Surrogate-model predictions

Crystal, Space group, System, Method, Result
wurtzite AlN, -, Be in place of one Al atom paired with Ni on the Al site, estimated HSE06, fixed-charge binding energy (q = -1) 0.2 eV
"crystalline InGaZnO4, with Ga and Zn ordered in rows", -, Ca_Zn-V_In complex, estimated HSE06, binding energy (attraction positive) for Ca_Zn(0) + v_In(-2) → Ca_Zn–v_In(-2) 0.27 eV
"Hf0.5Zr0.5O2 in hafnia's polar orthorhombic form, with Hf and Zr in alternate (001) planes", -, substitutional Li on the Hf site next to an extra Na atom between lattice sites, estimated HSE06, pair binding energy (Li_Hf(0) + Na_i(+1) → Li_Hf–Na_i(+1)) 0.9 eV
4H-SiC, P63mc, N on Si's site next to Sc on Si's site, ML-predicted HSE06, energy released by the reaction N_Si(-1) + Sc_Si(-1) → N_Si–Sc_Si(-2) 0.29 eV
α-quartz GeO2, P3121, W_Ge-W_Ge complex, surrogate HSE06, reaction energy gain for W_Ge(0) + W_Ge(+1) → W_Ge–W_Ge(+1) 0.7 eV
α-Al2O3, R-3c, Zn_Al-Li_i pair, ML-HSE06, binding energy (positive if they attract) (Zn_Al(-1) + Li_i(-1) → Zn_Al–Li_i(-2)) 0.39 eV
"SiGe, ordered as zinc blende (the real alloy is random)", -, As on Ge's site next to a vacancy of Si, ML-estimated HSE06, binding energy associated with As_Ge(+1) + v_Si(-2) → As_Ge–v_Si(-1) 1.46 eV
zinc-blende GaAs, F-43m, B_Ga-Li_Ga pair, surrogate HSE06, binding energy (positive if they attract) (B_Ga(0) + Li_Ga(-2) → B_Ga–Li_Ga(-2)) 0.05 eV
wurtzite GaN, -, N atom at an interstitial site beside a F interstitial, ML-estimated HSE06, binding energy (positive if they attract) (between neutral defects) 2.4 eV
monoclinic HfO2, -, H_i interstitial beside Li substituting for Hf, surrogate HSE06, stabilization energy of the pair in Li_Hf(-1) + H_i(+1) → Li_Hf–H_i(0) 1.11 eV
bulk hexagonal BN, -, Be-on-B substitution immediately neighbouring an interstitial F atom, ML-predicted HSE06, binding energy (positive if they attract) (Be_B(-1) + F_i(-1) → Be_B–F_i(-2)) -0.56 eV
diamond cubic Si, Fd-3m, one K atom in an interstitial position adjacent to Bi substituting for Si, ML-estimated HSE06, binding energy associated with Bi_Si(0) + K_i(+1) + e⁻ → Bi_Si–K_i(0) 0.11 eV
α-quartz SiO2, P3221, complex of Na at a Si site and a Sn_Si substitution, ML-estimated HSE06, binding energy for Na_Si(-3) + Sn_Si(0) → Na_Si–Sn_Si(-3) 0.23 eV
CuAu-I ordered InGaAs2, P-4m2, "first-neighbour pair formed by P occupying one In site and As on the In sublattice, an ordered alloy", ML-estimated HSE06, binding energy (attraction positive) for As_In(+1) + P_In(0) → As_In–P_In(+1) 0.56 eV
rutile SnO2, -, Se_O substitutional defect adjacent to In on the Sn sublattice, estimated HSE06, binding energy of the +3 complex 2.4 eV
zinc-blende GaP, F-43m, complex of one Mg atom in place of a host Ga atom and one Ta atom in place of a host Ga atom at nearest-neighbour separation, ML-predicted HSE06, complex binding energy with E_F at the valence band's top 0.69 eV
c-In2O3, -, extra O atom between lattice sites immediately neighbouring an interstitial Cu atom, ML-predicted HSE06, binding energy when E_F lies at the conduction band's bottom 1.35 eV
monoclinic ZrO2, -, Ba substituting for Zr directly beside one Ge atom in place of a host Zr atom, ML-HSE06, energy gain upon Ba_Zr(-2) + Ge_Zr(0) → Ba_Zr–Ge_Zr(-2) 0.92 eV
hexagonal La2O3, -, C on O's site next to interstitial Li, surrogate HSE06, E_B (neutral) 2.42 eV
zircon-type HfSiO4, -, nearest-neighbor pair of a Sc atom occupying a Hf site and Mo substituting for Hf, surrogate HSE06, binding energy (positive if they attract) (Mo_Hf(-1) + Sc_Hf(-1) → Mo_Hf–Sc_Hf(-2)) -0.27 eV